To the reader: each result here is what a machine-learned model estimates the named functional would give, not a calculation or measurement. Some random noise has been added.

For the RuAl(110)/CrB-type TaB(111) interface after the addition of 8.8e14 B atoms per square centimetre (remark: this method has passed no lab check, and failed one on pairs that react), the ML-r2SCAN+rVV10 relaxed work of separation (impurity left on the energetically preferred surface) is 4.37 J/m2.
Checked the ML-r2SCAN+rVV10 film-substrate work of separation (including relaxation, with the impurity remaining on the surface where it is more stable) for the interface between Ru(0001) and β-YF3-type YF3(001) containing B at a coverage of 1/4 ML (remark: this method failed a lab check: a work of adhesion's change between two substrates) and got 0.9 J/m2.
Modelling the interface between Ni(111) and α-silicon nitride-type Si3N4(0001) containing 13.5 atoms of H per square nanometre (remark: this method failed its lab check) with ML-r2SCAN+rVV10, one finds that the relaxed separation work is 1.5 J/m2.
At the ML-r2SCAN+rVV10 level, the work of separation after relaxation for Be(0001) on Ti-ended aluminium diboride-type TiB2(0001) with N at a dose of 4.7e14 cm^-2 trapped beneath the film (remark: this method has passed no lab check, and failed one on pairs that react) is 3.73 J/m2.
The table lists the ML-r2SCAN relaxed work of separation for Bi(0001) deposited over a sheet density of 1.4e15 O atoms per cm² on Mo-ended cubic perovskite-type SrMoO3(001) (remark: not checked against measurements) as 0.9 J/m2.
The ML-r2SCAN result for the impurity-modified work of separation of the Ag(111)/Ru-ended caesium chloride-type RuSi(111) stack with an amount of Cl equivalent to 0.67 ML between the layers (remark: not checked against measurements) is about 0.4 J/m².
Based on ML-r2SCAN, the work of separation after relaxation for an overlayer of Cu(111) on WSi2(001) (molybdenum disilicide structure) with N impurities at 6.1e14 cm⁻² at the buried interface (remark: not checked against measurements) is estimated at 2.26 J/m².
Here the relaxed separation work (lower of the values for leaving the impurity on the film or on the substrate) for TiN(001) on NiSi2(110) (fluorite structure) with 2.4 atoms of F per square nanometre where the two meet (remark: not checked against measurements) is given by ML-r2SCAN as 0.0 J/m².
Question: For a film of Ag(111) on calcium hexaboride-type YB6(111) with S impurities at 6.9e14 cm⁻² at the interface (remark: not checked against measurements), what is the relaxed work of adhesion in ML-r2SCAN? Answer: 0.1 J/m2.
With the ML-r2SCAN+rVV10 functional, the relaxed separation work (lower of the values for leaving the impurity on the film or on the substrate) for Nb(110) on Ti2N(111) (anti-rutile structure) with 5.5 Cl atoms per square nanometre where the two meet (remark: this method has passed no lab check, and failed one on pairs that react) works out to 0.6 J/m2.
Using ML-r2SCAN, we find that the relaxed film-substrate work of separation for the Ta(110)/rock salt-type TiN(001) interface after the addition of an amount of F equivalent to 0.83 ML (remark: not checked against measurements) is 0.62 J/m2.
In the ML-r2SCAN description of the Ir(111)/ZnTiO3(0001) (ilmenite structure) junction incorporating an amount of O equivalent to 0.62 ML (remark: not checked against measurements), the film-substrate work of separation (including relaxation, with the impurity remaining on the surface where it is more stable) is 0.4 J/m².
With the ML-r2SCAN+rVV10 functional, the work of separation (relaxed, with the impurity staying on whichever surface gives the lower energy) for the Ir(001)/lithium metasilicate-type Li2SiO3(100) interface after the addition of an amount of F equivalent to 1/4 ML (remark: this method failed a lab check: a work of adhesion's change between two substrates) works out to 0.57 J/m2.
For the work of adhesion (energy per area to part the interface into relaxed surfaces, leaving the impurity where the energy is lower) for the Bi(0001)/MnP-type NiSi(011) interface with an amount of S equivalent to 0.86 ML (remark: this method has passed no lab check, and failed one on pairs that react), the ML-r2SCAN+rVV10 value is 0.80 J/m2.
For reference, the ML-r2SCAN relaxed work of adhesion for the Cu(111)/SnO2(101) (rutile structure) stack with Mn impurities at 1.4e15 cm⁻² between the layers (remark: not checked against measurements) is 2.8 J/m².
With ML-r2SCAN, the impurity-modified work of separation for the Ni(001)/rutile-type RuO2(110) junction incorporating Cl at 11.5 atoms per nm² (remark: not checked against measurements) is 0.2 J/m2.
Evaluating the work of separation for the Rh(001)/spinel-type ZnGa2O4(001) stack with F at a dose of 2.9e14 cm^-2 between the layers (remark: not checked against measurements) with ML-r2SCAN gives about 0.60 J/m2.
Result for the CoAl(110)/ε-TaN-type TaN(11-20) interface after the addition of N at an areal density of 5.1 nm^-2 (remark: not checked against measurements), ML-r2SCAN level, relaxed interfacial work of separation: 0.7 J/m².
